According to ML-r2SCAN+rVV10, BaZrO3(100) with a ZnSnP2(100) overlayer (remark: this method failed a lab check) has a work of separation of 0.66 J m-2.

According to ML-r2SCAN+D4, Bi12Se19(001) surface (No. 11) has an E_surf of 0.21 J m-2.

At the ML-DFT (r2SCAN) level, TiZn24Pb2 (No. 74) shows a shear modulus of 38.2 GPa.

According to ML-DFT (r2SCAN), YMgCuSb (No. 35) has a shear modulus of 38.4 GPa.

At the ML-DFT (r2SCAN) level, Co4Pd4Zn6Te(100) surface (No. 99) shows an E_ads of NH3 (r2SCAN) of -0.80 eV.

At the ML-DFT (r2SCAN) level, a-Al25Ge32Se43 (remark: a learned potential made the glass) shows a zero-frequency dielectric constant of 14.2.

According to ML-DFT (r2SCAN), crystalline Ti3Ir/a-HfSiO4 (remark: a learned potential made the glass; this method failed a lab check) has a gate electrode EWF of 4.04 eV.

At the ML-r2SCAN+rVV10 with HSE06 band edges level, a substitutional Dy impurity at the Mg site in Mg3ZnHg10Te14 (No. 8) (remark: further charges may be stable; 4f levels left out) shows a trap level E_t − E_v (0/−1) of 0.99 eV.